Properties predicted by machine learning for real and hypothetical materials

Compound & Theory & Remark & Result \\
\hline
a-Si$_{0.8}$Y$_{0.07}$La$_{0.07}$Ti$_{0.06}$O$_{1.93}$ & ML-DFT-r2SCAN & a learned potential made the glass & estimated band gap (tail states included) 3.76 eV \\
a-SiAlO$_x$N$_y$ (Si:Al = 61:39, O:N = 76:24) & ML-DFT-HSE06 & a learned potential made the glass & estimated band gap (tail states included) 4.71 eV \\
amorphous Al41As30Ta29 oxide & ML-DFT-r2SCAN & a learned potential made the glass & estimated band gap (tail states included) 3.67 eV \\
amorphous Si69Y28Al3 oxide & ML-DFT-HSE06 & a learned potential made the glass & estimated band gap (tail states included) 5.85 eV \\
a-SrSiO$_x$N$_y$ (Sr:Si = 72:28, O:N = 80:20) & ML-DFT-HSE06 & a learned potential made the glass & estimated band gap (tail states included) 3.10 eV \\
a-SiSrYO$_x$N$_y$ (Si:Sr:Y = 59:28:13, O:N = 79:21) & ML-DFT-HSE06 & a learned potential made the glass & estimated band gap (tail states included) 4.46 eV \\
a-Si$_{0.59}$Sr$_{0.28}$Ta$_{0.13}$O$_{1.785}$ & ML-DFT-HSE06 & a learned potential made the glass & estimated band gap (tail states included) 5.26 eV \\
a-Ga$_{12}$S$_{11}$Si$_7$Te$_{70}$ & ML-DFT-HSE06 & a learned potential made the glass & estimated band gap E$_g$ excluding band-tail states 1.38 eV \\
a-Ga$_{10}$Ge$_{26}$S$_{64}$ & ML-DFT-HSE06 & a learned potential made the glass & estimated band gap E$_g$ excluding band-tail states 2.84 eV \\
a-Si$_{0.61}$Sc$_{0.21}$La$_{0.18}$O$_{1.805}$ & ML-DFT-r2SCAN & a learned potential made the glass & estimated band gap (tail states included) 4.44 eV \\
a-As$_{58}$Ge$_{35}$Se$_7$ & ML-r2SCAN+D3 & a learned potential made the glass & estimated band gap E$_g$ excluding band-tail states 1.27 eV \\
a-Al$_{0.37}$La$_{0.3}$Si$_{0.24}$Ta$_{0.09}$O$_{1.71}$ & ML-DFT-r2SCAN & a learned potential made the glass & estimated band gap (tail states included) 4.30 eV \\
a-Ge$_{0.94}$Y$_{0.06}$O$_{1.97}$ & ML-DFT-r2SCAN & a learned potential made the glass & estimated band gap (tail states included) 3.70 eV \\
a-As$_{22}$Ga$_{17}$Ge$_6$S$_{55}$ & ML-DFT-HSE06 & a learned potential made the glass & estimated band gap E$_g$ excluding band-tail states 2.44 eV \\
a-Y$_{0.51}$La$_{0.29}$Si$_{0.11}$Ti$_{0.09}$O$_{1.6}$ & ML-DFT-HSE06 & a learned potential made the glass & estimated band gap (tail states included) 4.84 eV \\
a-Sb$_{33}$Se$_{11}$Te$_{56}$ & ML-DFT-HSE06 & a learned potential made the glass & estimated band gap E$_g$ excluding band-tail states 1.22 eV \\
a-SiYSrO$_x$N$_y$ (Si:Y:Sr = 56:40:4, O:N = 77:23) & ML-DFT-HSE06 & a learned potential made the glass & estimated band gap (tail states included) 4.58 eV \\
a-La$_{0.51}$Si$_{0.28}$Y$_{0.13}$Al$_{0.08}$O$_{1.64}$ & ML-DFT-HSE06 & a learned potential made the glass & estimated band gap (tail states included) 5.43 eV \\
amorphous Ge31Si8Te34Se27 & ML-DFT-HSE06 & a learned potential made the glass & estimated band gap E$_g$ excluding band-tail states 1.59 eV \\
a-Ga$_7$Ge$_{16}$S$_{31}$Se$_{46}$ & ML-DFT-HSE06 & a learned potential made the glass & estimated band gap E$_g$ excluding band-tail states 2.36 eV \\
amorphous As39Ge9Si15S31Se6 & ML-DFT-HSE06 & a learned potential made the glass & estimated band gap E$_g$ excluding band-tail states 2.23 eV \\
a-As$_{13}$Ge$_{18}$Se$_{69}$ & ML-r2SCAN+D3 & a learned potential made the glass & estimated band gap E$_g$ excluding band-tail states 1.78 eV \\
a-As$_{25}$Ga$_{36}$S$_5$Sb$_{19}$Te$_{15}$ & ML-r2SCAN+D3 & a learned potential made the glass & estimated band gap E$_g$ excluding band-tail states 1.30 eV \\
amorphous Mg45Si38Sr17 oxynitride with 20% N & ML-DFT-r2SCAN & a learned potential made the glass & estimated band gap (tail states included) 3.17 eV \\